compound  space group  functional  reflectance (450 nm) [%]
Mn2Ru2O7  Fd-3m  ML-r2SCAN+U  21.8